Machine-learning estimates, not calculations

ML-predicted r²SCAN+rVV10 gives Bi (0001) in contact with Sr-terminated SrVO3 (001) (cubic perovskite type) (remark: this method has passed no lab check, and failed one on pairs that react) an interfacial work of separation of 0.56 J m⁻².

ML-predicted r²SCAN+rVV10 predicts that I41md NbP(101) on P-3m1 Ba5Ta4O15(0001) (remark: this method failed a lab check: work of separation) has an interfacial work of separation of 0.36 J m⁻².

ML-predicted r²SCAN+rVV10 predicts that Cd (0001) in contact with TiSi2 (111) (C49 structure) (remark: this method has passed no lab check, and failed one on pairs that react) has an interfacial work of separation of 1.22 J m⁻².

ML-predicted r²SCAN+rVV10 gives Er (0001) grown on Na2S (111) (remark: this method failed a lab check: work of separation) an interfacial work of separation of 0.62 J m⁻².

ML-predicted r²SCAN+rVV10 predicts that Ru5Si3 (010) grown on AgScO2 (01-12) (remark: this method failed a lab check: work of separation) has an interfacial work of separation of 1.61 J m⁻².

ML-predicted r²SCAN+rVV10 predicts that Pb (111) in contact with ZnTiO3 (10−14) (ilmenite type) (remark: this method failed a lab check: a work of adhesion's change between two substrates) has an interfacial work of separation of 0.53 J m⁻².

ML-predicted r²SCAN+rVV10 gives Ni3B (010) grown on Ni3P (101) an interfacial work of separation of 4.44 J m⁻².

ML-predicted r²SCAN+rVV10 gives Fm-3m ScSb(100) on Fd-3m C(110) (remark: this method failed a lab check: work of separation) an interfacial work of separation of 2.06 J m⁻².

ML-predicted r²SCAN+rVV10 predicts that LiPb (11-20) grown on K2PtCl6 (110) (remark: this method failed a lab check: work of separation) has an interfacial work of separation of 0.95 J m⁻².

ML-predicted r²SCAN+rVV10 predicts that P42/mnm ZnF2(100) on P-6m2 GaSe(0001) has an interfacial work of separation of 0.29 J m⁻².

ML-predicted r²SCAN+rVV10 gives AgCl (100) grown on KBrO3 (11-20) an interfacial work of separation of 0.44 J m⁻².

ML-predicted r²SCAN+rVV10 gives I4/mmm In(101) on Fm-3m TiC(100) an interfacial work of separation of 1.55 J m⁻².